Machine-learning estimates, not calculations

| Formula | Functional | Remark | Interface separation energy [J/m2] |
|---|---|---|---|
| Pm-3n Cr3Si(111) on P63/mmc Zr2InN(0001) | ML-predicted r2SCAN+rVV10 | - | 4.79 |
| Mo3Ga(111) on top of scandium oxysulfide (0001) | ML-predicted r2SCAN+rVV10 | this method failed a lab check: work of separation | 1.89 |
| nickel carbide (11-23) on top of Rb2PtC2(10-10) | ML-predicted r2SCAN+rVV10 | this method failed a lab check: work of separation | 0.71 |
| molybdenum(110) on top of NbGa3(112) | ML-predicted r2SCAN+rVV10 | - | 4.39 |
| zirconium dihydride (101) on top of titanium(0001) | ML-predicted r2SCAN+rVV10 | - | 3.26 |
| PdCoO2(01-12) on top of platinum(111) | ML-predicted r2SCAN+rVV10 | - | 2.39 |
| Pnma Ca2Si(001) on Fm-3m LiBr(100) | ML-predicted r2SCAN+rVV10 | - | 0.55 |
| CZTSe(100) on top of magnesium germanium arsenide (100) | ML-predicted r2SCAN+rVV10 | - | 1.44 |
| Bi2GeO5(110) on top of strontium peroxide (001) | ML-predicted r2SCAN+rVV10 | - | 0.46 |
| copper tantalum telluride (110) on top of zinc selenide (110) | ML-predicted r2SCAN+rVV10 | - | 0.62 |
| aluminum(110) on top of sodium bromide (100) | ML-predicted r2SCAN+rVV10 | this method failed a lab check: work of separation | 0.26 |
| Fd-3m LiGa(111) on P63/mmc Ta2AlC(0001) | ML-predicted r2SCAN+rVV10 | - | 2.72 |
| nickel(111) on top of tetragonal yttrium disilicide (103) | ML-predicted r2SCAN+rVV10 | - | 3.29 |
| YbPd(110) on top of TiIr3(110) | ML-predicted r2SCAN+rVV10 | - | 3.4 |
| tungsten mononitride (10-10) on top of V3Sn(111) | ML-predicted r2SCAN+rVV10 | - | 3.35 |
| Sc3InN(100) on top of lead selenide (100) | ML-predicted r2SCAN+rVV10 | this method failed a lab check: work of separation | 2.03 |